A fitted model's guesses for materials that may not exist (not first-principles results)

Formula & Symmetry & Theory & Real part ε1 of the complex permittivity for 633 nm light \\
\hline
Ir2Nb & No. 65 & ML-r2SCAN & 15 \\
Nb2Ni4Al3 & P-3m1 & ML-r2SCAN & 9 \\
MgSi2Mn5 & No. 71 & ML-r2SCAN & 2 \\
Pt3Cu3Ga3Al6Mn & No. 62 & ML-r2SCAN & -5 \\
InRu2CuSc4 & No. 166 & ML-r2SCAN & 4 \\
ZnY2CaO4 & No. 164 & ML-r2SCAN & 0 \\
AlGa2Mg2 & No. 15 & ML-r2SCAN & -17 \\
SrMn8As2P2 & P1 & ML-r2SCAN & 5 \\
ScZnInGe2 & P3m1 & ML-r2SCAN & 10 \\
K3Ca2Ge2Bi3 & No. 127 & ML-r2SCAN+rVV10 & 7 \\
La6GeAs2Se3 & No. 187 & ML-r2SCAN+rVV10 & 6 \\
Pt4Co2Cr2Mg3O18 & No. 17 & ML-r2SCAN & 6 \\
Nb6Ta2ScTm3B24 & No. 191 & ML-r2SCAN & -2 \\
Pd2PtIr & No. 166 & ML-r2SCAN & -26 \\
Ni14ScY2La7 & No. 191 & ML-r2SCAN & -1 \\
Y3Pd2Ga4 & C2/m & ML-r2SCAN & -6 \\